Estimated by a model fitted to DFT

When a film of TiAl3 (101) on ThP (100) is calculated with ML-estimated r2SCAN+rVV10, the work per unit area to separate the interface into two free surfaces is 1.8 J m-2.

When a film of InGaAs2 (100) [zincblende (110)] on ScAlO3 (100) is calculated with ML-estimated r2SCAN+rVV10, the work per unit area to separate the interface into two free surfaces is 0.6 J m-2.

When a film of Mo2N (100) on DyCl3 (010) is calculated with ML-estimated r2SCAN+rVV10 (remark: this method failed a lab check: work of separation), the work per unit area to separate the interface into two free surfaces is 0.8 J m-2.

We ran ML-estimated r2SCAN+rVV10 on a film of HfTe2 (0001) on TbN (100) (remark: this method failed a lab check: work of separation) and found that its work per unit area to separate the interface into two free surfaces is 0.5 J m-2.

We ran ML-estimated r2SCAN+rVV10 on P-3m1 MgI2(0001) on F-43m CdSe(110) and found that its work per unit area to separate the interface into two free surfaces is 0.2 J m-2.

When a film of CuInSe2 (110) on LaOF (100) is calculated with ML-estimated r2SCAN+rVV10, the work per unit area to separate the interface into two free surfaces is 1.1 J m-2.

We ran ML-estimated r2SCAN+rVV10 on the Ru (0001)–rutile-structured GeO2 (101) interface (remark: this method failed a lab check: a work of adhesion's change between two substrates) and found that its reversible work per unit area to separate the interface into two free surfaces is 2.1 J m-2.

We ran ML-estimated r2SCAN+rVV10 on the Al3Sc (111)–Ti-terminated PbTiO3 (100) interface (remark: this method failed a lab check: a work of adhesion's change between two substrates) and found that its reversible work per unit area to separate the interface into two free surfaces is 1.5 J m-2.

When a film of PbBrF (001) on cubic CdSe (110) is calculated with ML-estimated r2SCAN+rVV10, the work per unit area to separate the interface into two free surfaces is 0.3 J m-2.

We ran ML-estimated r2SCAN+rVV10 on a film of W2C (111) on MgH2 (110) (remark: this method failed a lab check: work of separation) and found that its work per unit area to separate the interface into two free surfaces is 2.5 J m-2.

When a film of V3Ge (111) on WC (11-20) is calculated with ML-estimated r2SCAN+rVV10, the work per unit area to separate the interface into two free surfaces is 5.1 J m-2.

We ran ML-estimated r2SCAN+rVV10 on a film of fcc Co (100) on Sr2Ge (010) (remark: this method failed a lab check: work of separation) and found that its work per unit area to separate the interface into two free surfaces is 2.2 J m-2.

When a film of GaGeTe (0001) on TmN (100) is calculated with ML-estimated r2SCAN+rVV10, the work per unit area to separate the interface into two free surfaces is 0.4 J m-2.

We ran ML-estimated r2SCAN+rVV10 on Fm-3m Ir(110) on P-6m2 NbN(10-10) and found that its work per unit area to separate the interface into two free surfaces is 3.2 J m-2.

We ran ML-estimated r2SCAN+rVV10 on a film of Ti5Te4 (100) on ScTaO4 (110) (remark: this method failed a lab check: work of separation) and found that its work per unit area to separate the interface into two free surfaces is 0.8 J m-2.

When a film of W5Si3 (100) on hexagonal Co (10-11) is calculated with ML-estimated r2SCAN+rVV10, the work per unit area to separate the interface into two free surfaces is 3.1 J m-2.